# Estimates from a network trained on simulations for known or invented materials

Within ML-r²SCAN+rVV10, Sr27.8Ga19.3O44.9N7.9 glass (remark: a learned potential made the glass) is found to have an energy of formation ΔEf of -2.41 eV atom⁻¹.
Within ML-r²SCAN+rVV10, two-layer AgSbS3 (remark: this method failed a lab check) is found to have a work of separation of 0.334 J m-2.
orthorhombic Tl2TeS3 (space group No. 62) was studied in ML-r²SCAN, where its ion-clamped dielectric constant (r²SCAN) equals 9.1.
Within ML-r²SCAN, triclinic CsScZr2N4(001) (space group No. 1) is found to have an E_vac − E_VBM of 1.47 eV.
Within ML-r²SCAN+rVV10, the orthorhombic V2B3(010)/hexagonal SrP(10-10) interface (remark: this method failed a lab check) is found to have a work of separation of 2.29 J m-2.
the Au(100)/1L-PtTe2 contact was studied in ML-r²SCAN+rVV10 with HSE06 band edges (remark: this method failed a lab check), where its Schottky barrier Φn equals 0.79 eV.
amorphous Mo73Ta27 oxide was studied in ML-r²SCAN+rVV10 (remark: a learned potential made the glass), where its ρ equals 5.28 g/cc.
orthorhombic AgSn2TeSe2 (space group No. 36) was studied in ML-r²SCAN, where its r2SCAN plasma frequency equals 2.04 eV.
Within ML-r²SCAN with HSE06's shift, Pb17.3Al14.9P8O59.8 glass (remark: a learned potential made the glass; this method failed a lab check) is found to have a predicted Tauc band gap of 3.90 eV.
Within ML-HSE06, triclinic Bi2TiTeO8 (space group No. 2) is found to have a predicted bandgap energy of 3.59 eV.
Within an ML model of a learned potential, Al26.5La10.7Si2.4O60.5 glass is found to have a ρ of 4.00 g/cc.
P63/mmc Co(0001) on P63mc AlN(10-10) was studied in ML-r²SCAN+rVV10 (remark: this method failed a lab check), where its work of separation equals 2.39 J m-2.
Within ML-DD-RSH-CAM, Co_Se in monoclinic BiRuSe (space group No. 14) (remark: further charges may be stable) is found to have an E(1+/0) - E_VBM of 0.17 eV.
molybdenum-nickel-titanium-chromium glass (41 at.% Mo, 24 at.% Ni, 24 at.% Ti and 11 at.% Cr) was studied in ML-r²SCAN (remark: a learned potential made the glass; the modulus is about 15% above a fully relaxed glass's), where its elastic modulus (E) equals 130 GPa.
Within ML-HSE06, rhombohedral Sc3Rh3Bi (space group No. 166) is found to have a predicted bandgap energy of 0.00 eV.
Within ML-r²SCAN, orthorhombic LuInS3 (space group No. 62) is found to have a K0 of 58 GPa.